Surrogate-model predictions

{"formula": "AlInAs2(112) [zincblende (110)] covered by NbP(001)", "xc": "ML-estimated r2SCAN+rVV10", "remark": "this method failed a lab check: work of separation", "work of separation [J m-2]": 2.72}
{"formula": "SiO2(101) [I-42d] covered by K3As(0001)", "xc": "ML-estimated r2SCAN+rVV10", "work of separation [J m-2]": 1.39}
{"formula": "TiSi2(111) [Fddd] covered by TiGa3(001)", "xc": "ML-estimated r2SCAN+rVV10", "work of separation [J m-2]": 2.52}
{"formula": "P63/mmc Tm(0001) on P63/mmc Ti(10-11)", "xc": "ML-estimated r2SCAN+rVV10", "work of separation [J m-2]": 3.16}
{"formula": "Mo3Si(100) covered by PdCoO2(01-15)", "xc": "ML-estimated r2SCAN+rVV10", "work of separation [J m-2]": 4.14}
{"formula": "Pa-3 RuTe2(110) on Fm-3m CeO2(110)", "xc": "ML-estimated r2SCAN+rVV10", "work of separation [J m-2]": 0.84}
{"formula": "P42/nmc HfO2(001) on Pnma SrHfO3(010)", "xc": "ML-estimated r2SCAN+rVV10", "work of separation [J m-2]": 1.86}
{"formula": "P4/mbm Hf3Si2(111) on P-3m1 SrZn2P2(10-11)", "xc": "ML-estimated r2SCAN+rVV10", "remark": "this method failed a lab check: work of separation", "work of separation [J m-2]": 1.72}
{"formula": "Pm-3n Mo3Ge(100) on Pm-3m ZrRu(100)", "xc": "ML-estimated r2SCAN+rVV10", "work of separation [J m-2]": 4.61}
{"formula": "Fm-3m PbS(111) on P-3m1 SrZn2As2(0001)", "xc": "ML-estimated r2SCAN+rVV10", "work of separation [J m-2]": 0.63}
{"formula": "CaF2(111) covered by SmSI(0001)", "xc": "ML-estimated r2SCAN+rVV10", "work of separation [J m-2]": 0.21}
{"formula": "LaScO3(100) (orthorhombic perovskite type) with a V(110) overlayer", "xc": "ML-estimated r2SCAN+rVV10", "remark": "this method failed a lab check: a work of adhesion's change between two substrates", "work of separation [J m-2]": 2.49}
{"formula": "Ni(001) on MgSiN2(100) (β-NaFeO2 structure)", "xc": "ML-estimated r2SCAN+rVV10", "remark": "this method failed its lab check", "work of separation [J m-2]": 2.62}
{"formula": "hexagonal CdS(10-10) covered by InGaO3(10-10)", "xc": "ML-estimated r2SCAN+rVV10", "work of separation [J m-2]": 0.71}
{"formula": "ThTe(111) covered by Pt2B(0001)", "xc": "ML-estimated r2SCAN+rVV10", "work of separation [J m-2]": 3.92}
{"formula": "Fm-3m ZrN(100) on R32 Ni3Se2(01-12)", "xc": "ML-estimated r2SCAN+rVV10", "work of separation [J m-2]": 1.17}